# Surrogate-model predictions (not calculations)

| compound | functional | remark | Young's modulus [GPa] |
|---|---|---|---|
| 25.8K$_2$O·50.3SnO$_2$·23.9GeO$_2$ glass | ML-r²SCAN+rVV10 | a learned potential made the glass | 51.1 |